* Fe₇₀La₁₃Nb₁₂Hf₅ glass: ML-r²SCAN (remark: a learned potential made the glass) formation energy 0.2 eV/atom
* amorphous Zn86As14 oxide: ML-r2SCAN+rVV10 (remark: a learned potential made the glass) formation energy -1.6 eV/atom
* amorphous Ag35Sb24Se41: ML-r2SCAN+rVV10 (remark: a learned potential made the glass) formation energy -0.1 eV/atom
* amorphous 58Al₂O₃·42Li₂O: ML-r2SCAN+rVV10 (remark: a learned potential made the glass) formation energy -2.9 eV/atom
* amorphous Co81Sr10Mg9 oxide: ML-r2SCAN+rVV10 (remark: a learned potential made the glass) formation energy -1.8 eV/atom
* Co₄₀Cr₃₄Si₁₂P₁₄ glass: ML-r²SCAN (remark: a learned potential made the glass) formation energy -0.1 eV/atom
* W₇₃Cu₁₉C₈ glass: ML-r²SCAN (remark: a learned potential made the glass) formation energy 0.4 eV/atom
* amorphous In63S26Te11: ML-r2SCAN+rVV10 (remark: a learned potential made the glass) formation energy -0.3 eV/atom